| compound | space group | system | functional | remark | result |
|---|---|---|---|---|---|
| Mo2Tl2TeO9 | P2_1/c, no. 14 | - | ML-r2SCAN+rVV10 | - | electron band mass 2.9 m_e |
| Fm-3m Pb(100) on P212121 Ag2SiO3(001) | - | - | ML-r2SCAN+rVV10 with HSE06 band edges | this method failed a lab check | n-type barrier height 0.45 eV |
| V | Im-3m | dilute Ca solute | ML-DFT (r2SCAN) | - | solution enthalpy referenced to the pure solute element 3.44 eV |
| Mn2Sn2O5 | Cmcm | (111) surface | ML-DFT (r2SCAN) | - | surface energy γ 0.51 J/m^2 |
| interface of Cd0.3125Hg0.6875Te with CdTe0.875Se0.125 on a (001) Zn0.5Cd0.5Te substrate | - | - | ML-HSE06 with spin–orbit coupling | this method failed a lab check | valence band discontinuity ΔEv (positive if higher in Hg0.6875Cd0.3125Te) 0.38 eV |
| P63/mmc PtSn(10-10) on P63/mmc Pt2Si3(10-10) | - | - | ML-r2SCAN+rVV10 | this method failed a lab check | work of separation W_sep 1.97 J/m^2 |
| Zn11Rb | I4_1/amd, no. 141 | (101)-oriented surface | ML-DFT (r2SCAN) | - | NH3 adsorption energy (r2SCAN) -0.64 eV |
| P63/m Si3N4(10-10) on P3121 GeO2(10-10) | - | - | ML-r2SCAN+rVV10 with HSE06 band edges | - | valence band discontinuity ΔEv (positive if higher in Si3N4) 2.08 eV |
| amorphous Co64Fe29Zr7 | - | - | ML-DFT (r2SCAN) | a learned potential made the glass | formation energy 0.03 eV/atom |
| amorphous Ta23.57Pb7.32Si0.96O68.15 | - | - | ML-r2SCAN with HSE06's shift | a learned potential made the glass; this method failed a lab check | estimated Tauc-plot optical bandgap 4.37 eV |
| amorphous Si89Y6Al5 oxynitride with 31% N | - | - | ML-r2SCAN with HSE06's shift | a learned potential made the glass; this method failed a lab check | estimated Tauc-plot optical bandgap 5.26 eV |
| AlZn2NaTe4 | I-4, no. 82 | - | ML-DFT (r2SCAN) | - | ΔHf -0.63 eV/atom |
| Ga2AsSb(001)–CaAg interface | - | - | ML-DFT (r2SCAN) | - | specific interface energy γi -1.13 J/m^2 |
| interface between TiV and amorphous ZrO2 | - | - | ML-DFT (r2SCAN) | a learned potential made the glass; this method failed a lab check | metal gate effective work function 3.79 eV |
| amorphous Si53Ta27Fe20 oxide | - | - | ML-r2SCAN with HSE06's shift | a learned potential made the glass; this method failed a lab check | estimated Tauc-plot optical bandgap 4.86 eV |
| MoRu3 | P3m1 | - | ML-DFT (r2SCAN) | - | G 165 GPa |
| a-SiO2/a-HfO2 interface with Dy–Pa oxide interlayer (cation ratio 50:50) | - | - | ML-DFT (r2SCAN) | a learned potential made the glass; this method failed a lab check; the HfO2 is largely crystalline | Vth shift -0.183 V |
| TaV5Mg6Li6O24 | P1, no. 1 | - | ML-DFT (r2SCAN) | - | compression modulus 87 GPa |
| TaZrSrNaO6 | Pc, no. 7 | - | ML-DFT (r2SCAN) | - | compression modulus 156 GPa |
| Au6Y2Si3 | P-62m, no. 189 | - | ML-hybrid DFT (HSE06) | - | estimated energy gap 0.00 eV |
| BaCrMoTe4 | Pnma | - | ML-r2SCAN+rVV10 | - | hole effective mass 0.83 m_e |
| interface of Hg0.4375Cd0.1875Mg0.375Te with Mg0.6875Zn0.3125Te on a (110) CdTe substrate | - | - | ML-HSE06 with spin–orbit coupling | this method failed a lab check | valence band discontinuity ΔEv (positive if higher in Hg0.4375Cd0.1875Mg0.375Te) 0.38 eV |
| ordered Ni2Sn0.5Ge0.5 | P-3, no. 147 | (0001)-oriented surface | ML-DFT (r2SCAN) | - | work function φ 4.52 eV |
| Zn4LaAs3P4 | P2_1/c, no. 14 | - | ML-hybrid DFT (HSE06) | - | estimated energy gap 0.93 eV |
| Ti6Si2Ge | P6_3/mmc, no. 194 | - | ML-DFT (PBEsol) | - | resistivity ρ at 300 K 37.8 uOhm cm |
| amorphous Zn39Si28Mo18Ge15 oxide | - | - | ML-r2SCAN with HSE06's shift | a learned potential made the glass; this method failed a lab check | estimated Tauc-plot optical bandgap 4.23 eV |
| Ba2ScGaS5 | Cmc21 | (010) surface | ML-RPBE | - | ΔE_H (RPBE) 1.04 eV |
| GaGe | P4/mmm, no. 123 | (100)-oriented surface | ML-r2SCAN+rVV10 | - | work function φ 4.48 eV |
| čejkaite (tetrasodium uranyl tricarbonate) | Cc, no. 9 | - | ML-hybrid DFT (HSE06) | - | estimated energy gap 4.29 eV |
| interface of Ga0.875Al0.125As with Al0.4375In0.5625P on a (001) In0.125Ga0.875As substrate | - | - | ML-HSE06 with spin–orbit coupling | this method failed a lab check | valence band discontinuity ΔEv (positive if higher in Al0.125Ga0.875As) 0.66 eV |
| amorphous Si98Y2 oxide | - | - | ML-hybrid DFT (HSE06) | a learned potential made the glass | estimated band gap including tail states 6.26 eV |
| amorphous Si17.9Al10.1Mg7.9Ta1.5O62.6 | - | - | ML-r2SCAN+rVV10 | a learned potential made the glass | mass per unit volume 2.94 g/cc |